According to ML-r²SCAN+rVV10, sodium zirconium iodide (Na2ZrI6) in R-3 (remark: without LO-TO splitting) has an ω_max(Γ) of 200 cm-1. At the ML-r²SCAN+rVV10 with HSE06 band edges level, the La2SiO5(−101)–Nb(110) interface shows an electron injection barrier of 1.94 eV. According to ML-r²SCAN+rVV10, a-Se-S (14 at.% S, balance Se) (remark: a learned potential made the glass) has an energy of formation from the elements of 0.10 eV atom⁻¹. According to ML-r²SCAN+U, SrCo2Fe(VO4)3 in Pna21 has a hole effective mass of 17.7 m₀. According to ML-r²SCAN with hybrid band edges, amorphous Si1O1.45N0.36 on InGaAs2 (remark: a learned potential made the glass; this method failed a lab check) has a conduction band offset (Si1O1.45N0.36 relative to InGaAs2) of 4.27 eV. At the ML-r²SCAN+rVV10, averaged at 300 K level, InGaTeO6 in P312 shows a mean hole effective mass mh* of 4.9 m₀. At the ML model of a dielectric-dependent hybrid + SOC level, the La0.5Bi0.5Al0.5Lu0.5O3/PbTiO3 interface grown on Sr0.5Pb0.5TiO3(001) (remark: this method failed a lab check) shows a ΔEv (La0.5Bi0.5Al0.5Lu0.5O3 relative to PbTiO3) of -0.39 eV. At the ML-r²SCAN+rVV10 level, TaIrTe4(001) on TaBi(100) [Fm-3m], coincidence cell 2 (remark: this method failed a lab check) shows a work of separation of 0.42 J/m².